Machine-learning estimates, not calculations

Compound; Theory; Remark; Ideal work of separation (W_sep) [J/m^2]
YPd3 (110)/LuRh2 (100) interface; surrogate r²SCAN+rVV10; -; 3.65
Nb3Sn (110)/Y3TaO7 (100) interface; surrogate r²SCAN+rVV10; this method failed a lab check: work of separation; 2.13